README: all listed values are machine-learned estimates of what the stated method would give and should not be cited as calculations or measurements. Some random noise has been added.

When Co on Si's site next to interstitial Ti in diamond cubic Si (Fd-3m) is treated with ML-estimated HSE, the binding energy (positive if they attract) (between neutral defects) is 2.4 eV.
Applied to the Mg3V cluster in Si with the ruthenium interstitial attached (remark: all defects neutral), ML-estimated HSE gives the incremental interstitial binding energy as 2.0 eV.
For the pair binding energy (neutral defects, positive if bound) of interstitial B next to interstitial C in diamond-cubic Ge (Fd-3m), ML-estimated HSE yields 3.0 eV.
Property: complex binding energy (positive if bound) for neutral pair from neutral constituents; system: a complex of Fe on the Si site and an Au interstitial defect in zincblende SiGe (alloy with ordered site occupancy); ML-estimated HSE value: 2.44 eV.
For the Hf-Ca pair (Hf_i–Ca_Ge) in zinc blende Si0.5Ge0.5 (ordered alloy), the ML-estimated HSE association energy (positive if bound) for neutral defects is about 2.43 eV.
If you need the incremental interstitial binding energy for the defect in diamond-cubic Ge (Fd-3m) made by adding a single vanadium interstitial to a vacant site bordered by four Se in substitutional positions (remark: all defects neutral), ML-estimated HSE gives 1.8 eV.
For a pair made of vanadium at an interstitial site and Pt replacing Ge in zinc-blende Si0.5Ge0.5 (F-43m, ordered alloy), the binding energy Eb (neutral pair from neutral constituents, isolated defects minus complex) expected from ML-estimated HSE is 1.63 eV.
The binding energy (energy cost of separating the pair) for neutral pair from neutral constituents that ML-estimated HSE assigns to Ta on Ge's site next to Te on Ge's site in diamond-cubic Ge (Fd-3m) is about 1.1 eV.
If ML-estimated HSE is used for a complex of substitutional Mn and substitutional Ba in Si, the resulting E_bind (neutral pair from neutral constituents, energy released on pairing) is about 1.8 eV.
At the ML-estimated HSE level, the complex binding energy for neutral pair from neutral constituents (> 0 is attractive) for interstitial vanadium next to interstitial vanadium in diamond cubic Si (Fd-3m) is 1.3 eV.
Next is a nearest-neighbor Ru$_{\mathrm{Si}}$–W$_{\mathrm{i}}$ pair in silicon (Si), where ML-estimated HSE puts the binding energy of the complex for neutral defects (positive if bound) at about 1.6 eV.
Note on the (N_i + Ni_i) complex in Ge (germanium): pairing energy (isolated defects minus complex) for neutral defects with ML-estimated HSE is about 1.3 eV.
Checked the ML-estimated HSE total association energy (energy released when the vacancy and all dopants come together, all species neutral) for the vacancy-centred BiB3V cluster in diamond-cubic Ge and got about 2.12 eV.
